Task: estimate the ML-r²SCAN+rVV10 result for amorphous GeO2/P2O5-doped SnO2 (18.7 mol% GeO2 and 3.6 mol% P2O5) (remark: a learned potential made the glass).
Answer: Young's modulus E 105 GPa

Q: What does ML-HSE give for HfPS4 in No. 21?
A: The predicted band gap is 2.30 eV.

Q: What does ML-r²SCAN give for CdSe(000-1) with an AuCu overlayer?
A: The γ_int is 0.70 J/m2.

Q: What does ML-r²SCAN give for Fe2TiIn in Fm-3m?
A: The free-carrier plasma frequency is 3.55 eV.

Task: estimate the ML-r²SCAN+rVV10 result for I4/mmm MoSi2(001) on Pnma MoO3(100) (remark: this method failed a lab check).
Answer: interface separation energy 1.44 J/m2

Task: estimate the ML-HSE result for Fe on W's site in YWN3 in P21/m (remark: further charges may be stable).
Answer: transition level ε(0/-1) measured from the VBM 0.69 eV

Q: What does ML-r²SCAN give for the (Zr_Pd + Pd_Zr) defect complex in PdZr in No. 221 (charge: 0)?
A: The swap energy ΔE_swap for two nearby atoms is 1.49 eV.

Q: What does ML-r²SCAN give for a neutral H vacancy in C16H17NO2S in P21 (H-rich)?
A: The energy of formation is 1.65 eV.

Q: What does ML-r²SCAN with HSE06 band edges give for interstitial H in Li8As2W3O17 in C2/m (in the growth that favours it most) (remark: further charges may be stable)?
A: The formation energy for EF in the middle of the band gap is 0.68 eV.

Task: estimate the ML-r²SCAN result for BaAu(HF2)F4 in P-1.
Answer: predicted band gap 3.06 eV

Q: What does ML-r²SCAN with HSE06 band edges give for interstitial H in CaInF5 in C2/c (remark: further charges may be stable)?
A: The transition level ε(+1/0) measured from the VBM is 5.51 eV.

Q: What does ML-HSE06 + SOC give for the GaAsSb (Sb fraction 0.3125)/In0.1875Ga0.8125P0.8125Sb0.1875 heterojunction (substrate: GaAs(001)) (remark: this method failed a lab check)?
A: The VBO (GaAs0.6875Sb0.3125 − In0.1875Ga0.8125P0.8125Sb0.1875) is 0.51 eV.

Q: What does ML-r²SCAN give for Y and Hf on each other's sites in Y2Hf2O7 in Fd-3m (charge: 0)?
A: The swap energy ΔE_swap for two nearby atoms is 1.55 eV.

Task: estimate the ML-r²SCAN+rVV10 result for rutile-type IrO2(101) covered by Mo(110) (remark: this method failed a lab check).
Answer: work of interfacial separation per unit area 4.57 J/m2

Q: What does ML-r²SCAN give for Si2CuZn in P4/mmm?
A: The G is 38.5 GPa.

Task: estimate the ML-r²SCAN and r²SCAN+rVV10 result for K3BaAl3Te7 in Amm2.
Answer: εs 9.3

Q: What does ML-r²SCANh give for β-NaFeO2-type cadmium germanium nitride?
A: The εs is 10.7.

Task: estimate the ML-r²SCAN+rVV10 with HSE06 band edges result for lithiophosphate-type Li3PO4(010) covered by Ga(010).
Answer: Ec − EF at the interface 4.71 eV

Q: What does ML-r²SCAN+rVV10 give for C7H10AgClN2O4 in No. 2?
A: The mh is 7.6 mₑ.

Q: What does ML-r²SCAN give for the (Ca_Zn + Zn_Ca) defect complex in Sr2Ca12Zn7 in No. 174 (charge: 0)?
A: The swap energy ΔE_swap for two nearby atoms is 0.99 eV.

Task: estimate the ML-r²SCAN+rVV10 result for C12H14O5S in No. 2.
Answer: bulk modulus B 13.2 GPa

Task: estimate the ML-r²SCAN result for the (01-12) surface of Ta4Sn4Sb6MoRh6 in No. 164.
Answer: workfunction 4.46 eV

Task: estimate the ML-r²SCAN+rVV10 result for amorphous Te75Y16Ge9 (remark: a learned potential made the glass).
Answer: Young's modulus E 23.8 GPa

Task: estimate the ML-r²SCAN, quasi-harmonic to first order result for Nd2Mo2W2O15 in No. 2.
Answer: mean linear thermal expansion coefficient at 300 K from r2SCAN 8.1 ppm/°C

Task: estimate the ML-HSE06 + SOC result for Al0.875Ga0.125As0.9375P0.0625/Al0.1875Ga0.8125P0.875Sb0.125 on GaAs(001) (remark: this method failed a lab check).
Answer: VBO (Al0.875Ga0.125As0.9375P0.0625 − Al0.1875Ga0.8125P0.875Sb0.125) -0.36 eV

Task: estimate the ML-r²SCAN+rVV10 result for V_Sn^{0} in BaRuSnP in No. 129 (Sn-rich chemical potentials).
Answer: energy of formation 1.19 eV

Task: estimate the ML-HSE result for H_i in germanium dioxide in No. 136 (remark: further charges may be stable).
Answer: transition level ε(+1/0) measured from the VBM 3.75 eV

Q: What does ML-r²SCAN give for Zr5Al5InCu4 in P1?
A: The predicted band gap is 0.00 eV.

Task: estimate the ML-r²SCAN result for the (101) surface of Ni2CoGe in No. 139.
Answer: workfunction 4.58 eV

Task: estimate the ML-r²SCAN+rVV10 with HSE06 band edges result for tetragonal FeGa3(101) with a cubic Rh(110) overlayer (remark: this method failed a lab check).
Answer: Ec − EF at the interface 0.42 eV

Q: What does ML-RPBE give for the (221) surface of BaSrY2S5 in No. 63?
A: The E_ads of COOH (RPBE) is 0.16 eV.

Task: estimate the ML-r²SCAN result for HgZn3Se2S2 in No. 5.
Answer: lattice contribution to the thermal conductivity at 300 K (directional average, single isotope per element, r2SCAN + BTE) 2.89 W/mK